Values estimated by a neural network for materials that may not exist (not calculations)

Crystal  Space group  System  Functional  Remark  Result
La2SnGe2  P-6m2  -  ML-r2SCAN  -  650 nm reflectance 52.8 %
Zr2Co2B3C  P42/mcm  -  ML-r2SCAN  probably metallic, and in good metals electrons carry most of the heat  minimum lattice contribution to the thermal conductivity 2.01 W m⁻¹ K⁻¹
monoclinic MgHf5N6  C2/m  neutral N vacancy  ML-r2SCAN  -  net magnetic moment of the vacancy supercell relative to the pristine supercell -0.001 μ_B
orthorhombic CaY2Te4  Cmcm  -  ML-r2SCAN  -  phonon contribution to the Helmholtz free energy (T = 298 K) -57 meV/atom
monoclinic ScIn5  Pc  -  ML-r2SCAN  -  ε2 at 3 eV excluding the intraband (Drude) term 12.3
orthorhombic Sc7Al2V3SnAu4  Cmm2  -  ML-r2SCAN  -  C12 72 GPa
monoclinic CsLaBeS3  P2_1  -  ML-r2SCAN  -  non-SOC r2SCAN band gap 2.91 eV
Ta2VS  P4/mmm  -  ML-r2SCAN  -  absorptive part ε2 of the complex permittivity for 633 nm light 25.5
Ca2MgIr4P3  P-4m2  -  ML-r2SCAN  -  daylight transmittance of a 10 nm film 26.9 %
hexagonal CrN2  P6_3/mmc  -  ML-r2SCAN  -  predicted direct band gap deformation potential ∂Eg,dir/∂ln V -1.91 eV
Y2Co2In  P4/mbm  -  ML-r2SCAN  -  phonon contribution to the Helmholtz free energy (T = 298 K) -39 meV/atom
monoclinic CaMg3Si4O12  C2  -  ML-r2SCAN  -  largest piezoelectric shear constant d 3.9 pC/N
tetragonal ScNb4  I4/m  -  ML-r2SCAN  -  transverse sound velocity 1.94 km s⁻¹
K3Ca2UO6  C2/m  -  ML-r2SCAN+U shifted to the HSE06 gap  -  n(0) 1.79
tetragonal KAlSn2Pd2  I4/mmm  -  ML-r2SCAN  -  E_coh per atom 3.66 eV/atom
triclinic CrMoF7  P1  -  ML-r2SCAN+U shifted to the HSE06 gap  -  reciprocal dispersive power 21.1
monoclinic Ba6IrSe2Br3  C2/m  -  ML-r2SCAN+rVV10  -  density of states at the Fermi energy including spin-orbit interaction 0.409 per eV per atom
K3AmSb2O6  P-1  -  ML-r2SCAN shifted to the HSE06 gap  -  n(0) 1.87
triclinic CoV2O4(SO3)2  P-1  -  ML-r2SCAN+U  -  net magnetic moment μ 0.014 Bohr magnetons per atom
Ti4Be2C5  P-3m1  -  ML-r2SCAN  -  real part of the dielectric function at 633 nm 4.4
Ge4Au2ON  P-3m1  -  ML-r2SCAN  -  C12 83 GPa
rhombohedral BaLaO2  R-3m  -  ML-r2SCAN  -  speed of longitudinal sound waves 5.05 km s⁻¹
TiFe15P64  C2  -  ML-r2SCAN+rVV10 shifted to the HSE06 gap  -  n(0) 3.96
BaZn3O4  Pm-3n  -  ML-r2SCAN  -  bulk/shear modulus ratio 2.67
cubic Sr2Ca6Ag  Fm-3m  -  ML-r2SCAN  -  C11 22 GPa
CoSnP  Pmn21  -  ML-r2SCAN  -  volume-specific absorption cross-section σ_abs/V of a small sphere in H₂O (700–1350 nm) 4.33 μm²/μm³
monoclinic Ce2Mo2N3  C2/m  -  ML-r2SCAN  -  lowest plasmon frequency 14.3 eV
Rh2NbAl  P4/mmm  -  ML-r2SCAN  -  predicted band gap including spin-orbit coupling 0.00 eV
tetragonal C2VF2  I4/mmm  -  ML-r2SCAN  -  interband ε2 averaged over 800–2500 nm 2.5
CaSi/AlN(0001) stack  -  -  ML-r2SCAN with HSE06 band edges  this method failed a lab check  p-type SBH 4.00 eV
cubic MgY2S4  Fd-3m  -  ML-r2SCAN  -  highest zone-center longitudinal optical phonon frequency 376 cm^-1
monoclinic Sr3BiO5  P2_1/c  Sr vacancy, at the allowed chemical potentials that minimize its formation energy  ML-r2SCAN with HSE06 band edges  further charges may be stable  formation energy at the VBM for charge state -1 2.73 eV